At the ML-DFT-r2SCAN level, HfPdCuSe₄ (space group No. 74) shows a mean phonon frequency of 139 cm-1. According to ML-DFT-r2SCAN, AuNiSc₂O₆ (space group No. 15) has a mean phonon frequency of 356 cm-1. According to ML-DFT-r2SCAN, CaIrSi (space group No. 189) has a mean phonon frequency of 201 cm-1. At the ML-DFT-r2SCAN level, Sr4Al2Cr6PtO18 (space group P-1) shows a mean phonon frequency of 382 cm-1. According to ML-r2SCAN+rVV10, Mo₂TeSeS₂ (space group No. 156) has a mean phonon frequency of 231 cm-1. At the ML-DFT-r2SCAN level, Na₂CuC₂O₆ (space group No. 43) shows a mean phonon frequency of 512 cm-1. According to ML-DFT-r2SCAN, RhPtSc₂O₆ (space group No. 186) has a mean phonon frequency of 367 cm-1. According to ML-r2SCAN+rVV10, InLiK₂As₂ (space group No. 72) has a mean phonon frequency of 148 cm-1. At the ML-DFT-r2SCAN level, ZnIr2Se4 (space group Fd-3m) shows a mean phonon frequency of 174 cm-1. According to ML-DFT-r2SCAN, AgZrO4 (space group I41/a) has a mean phonon frequency of 339 cm-1. According to ML-r2SCAN+U, MnAlLi₂O₄ (space group No. 12) has a mean phonon frequency of 413 cm-1. At the ML-DFT-r2SCAN level, La3Ga5O12 (space group Ia-3d) shows a mean phonon frequency of 338 cm-1.